Estimates, from a fitted model

Columns: ML-estimated atomic volume [Å³]; ML-estimated melting point [K]
Cs3CoCl4NO3: 26.3 663
LaY6: 33.6 1510
Ba4LiNb3S12: 24.1 1398
SiHg6P4Cl6: 24.0 651
Co6Si9Ge2: 12.99 1499
NiCrF5 (C2/c): 11.98 1304
AlInO3: 10.66 2206
DyBGe: 15.99 2034
CsLaS2O6 (Pa-3): 17.16 1159
RbLa2SbS5: 27.5 1346
HoCuP2 (P4/nmm): 16.79 1463
PtAu2C4Br2N4: 20.3 548
DyO2: 12.64 2452
H19C21Cl3O4: 10.50 447
Cs2LiBiMo3O12: 17.51 1095
Mg3Al2C3O12: 9.23 1424